Estimates, from a fitted model

Each compound, then its ML-estimated Debye temperature [K]
CdCuSb2, 200
Cs1.98Tl0.02TiBr6, 124
Au4GeC4, 202
Ru2Sb2Sr, 238
SrCu2P2, 337
Cm TcC4, 831
Gd3Pt, 160
BCu5Sn, 306
PrCo10W2, 356
Y4Te33Pt16 (I-43d, no. 220), 207
Pb0.96Bi1.04Pd, 151
YbCu4, 271
Ge2O, 300
LaSnIr, 234
Rb3NaSn3Te8, 121
Ce2Si5Pt3, 319